According to ML-r²SCAN, trigonal Ba-Fe-Ag compound Ba6FeAg (P-31c) (remark: probably metallic, and in good metals electrons carry most of the heat) has a κ_L,min of 0.20 W/mK.
According to ML-r2SCAN shifted to the HSE06 gap, TlPS3 (P21/c) has a photovoltaic efficiency limit of a 0.5 μm film from direct optical transitions of 2 %.